Estimated by a model fitted to DFT

estimated HSE06 run on silicon, extra, interstitial nickel atom beside an extra, interstitial manganese atom (remark: shallow levels aren't counted) finished: thermodynamic charge transition level (+1/0) from the valence band = 0.94 eV
surrogate HSE06 run on monoclinic HfO2, complex of Mn substituting for Hf and Nb substituting for Hf (remark: shallow levels aren't counted) finished: thermodynamic charge transition level (-3/-4) from the valence band = 5.39 eV
ML-HSE06 run on monoclinic ZrO2, Ge_Zr substitutional defect with substitutional Ag on the Zr site as its nearest neighbour (remark: shallow levels aren't counted) finished: E(0/-1) − E_VBM = 0.92 eV
ML-HSE06 run on wurtzite GaN, Te-on-N substitution as a nearest neighbour of a vacancy on the N sublattice (remark: shallow levels aren't counted) finished: +2/+1 thermodynamic level (from VBM) = 2.33 eV
ML-HSE06 run on zinc-blende GaAs, nearest-neighbor pair of F on the As site and a Cu atom occupying a Ga site (remark: shallow levels aren't counted) finished: E(0/-2) − E_VBM = 1.32 eV